Machine-learning estimates, not calculations

diamond-cubic Ge, substitutional Cl atom adjacent to a substitutional In atom by ML-estimated DFT-HSE06 -> association energy (n-type limit, E_F = E_c, positive = bound) 1.07 eV
beta-Ga2O3, Nb replacing Ga adjacent to a Cu interstitial defect by ML-predicted DFT-HSE06 -> association energy ((Nb_{Ga}-Cu_{i}) (q = +3) from Nb_{Ga} (q = +2) + Cu_{i} (q = +1), positive = bound) -0.49 eV